Output of a DFT surrogate for known or invented materials

Ag2GaZrTeI7 [#14], (001) surface plane / ML-r2SCAN+rVV10 / surface energy γ: 0.14 J/m2
Mg4NiAg [P4/mmm] / ML-r2SCAN / shear modulus μ: 30.5 GPa
szmikite (MnSO4·H2O) / ML-r2SCAN+U / ΔE_f: -1.61 eV/atom
CuMg3Sr4O4F9 [#14] / ML-HSE06 / estimated band-gap energy: 2.42 eV
cobalt zinc manganese oxide CoZn2Mn3O8 [#1] / ML-r2SCAN+U / effective mass of electrons: 1.34 m_0
GdRb3Sb2O6 [#164] / ML-r2SCAN+rVV10 / isotopically pure average lattice thermal conductivity at room temperature (r2SCAN, BTE): 2.39 W m-1 K-1
Ca2Zn3GaIn4 [P-4m2] / ML-r2SCAN / incompressibility: 54 GPa
W, Cr at infinite dilution / ML-r2SCAN / solution enthalpy referenced to the pure solute element: 0.36 eV